MnCaF6 in No. 148, at 300 K; ML-r2SCAN+U; isochoric volumetric heat capacity 2.42 MJ/(m³ K)
Au6Y2CaBa6 in No. 2; ML-r2SCAN; solar energy absorption of an opaque layer 41.0 %
K4Si3P2O13 in No. 36; ML-HSE06; predicted minimum vertical gap between the valence and conduction bands 6.37 eV
Co3TeO8 in R-3m; ML-r2SCAN+U; stiffness matrix element C11 315 GPa
C12H12O6P2Pb in No. 15; ML-r2SCAN; non-SOC r2SCAN band gap 4.38 eV
Mn3BiO8H4 in No. 62; ML-r2SCAN+U; maximum local magnetic moment 3.81 μ_B
Sm5Bi3S12 in No. 12, point defect V_S^0, S-rich; ML-r2SCAN (remark: 4f moments left out); Δμ_tot 0.00 μ_B
SnCrAsO6 in No. 102; ML-r2SCAN+U and HSE06; longitudinal piezoelectric d constant maximised over direction 0.2 pC/N
Sn2ZrCa10Se16 in No. 12; ML-r2SCAN + SOC; linear-in-k valence-band spin-splitting parameter 0.0000 eV Å
Fe4CaB4 in No. 86; ML-r2SCAN; ρλ product along the best axis 136 ×10⁻¹⁶ Ω m²
YCo5 (10-10) (P6/mmm) on BaZrO3 (100) (Pm-3m), fit 3; ML-r2SCAN+rVV10; shortest distance across the interface 2.05 Å
La3PTe3 in R3; ML-r2SCAN+rVV10; elastic modulus 63 GPa